Machine-learning estimates, not calculations

| Formula | Case | Method | Remark | (0/-1) CTL below the CBM [eV] |
|---|---|---|---|---|
| monoclinic hafnia | pair made of the Na interstitial and an Ag-for-Hf substitution | estimated hybrid DFT (HSE06) | shallow levels aren't counted | 4.26 |